Estimated by a model fitted to DFT

1. Fe(110) (Im3̄m)/NiTe₂(0001) (P3̄m1): ML-predicted r2SCAN+rVV10 work of separation 2.2 J/m²
2. Co₂AlSi₂(112̄0) (P3̄m1)/Zr₅Ge₃(101̄0) (P6₃/mcm): ML-predicted r2SCAN+rVV10 work of separation 3.9 J/m²